Values estimated by a neural network (not first-principles results).

When the (101) surface of Pr2CoTiO6 in P21/c (from the bulk band edges) is calculated with ML-HSE06 (remark: 4f levels left out), the VBM depth below vacuum is 5.24 eV.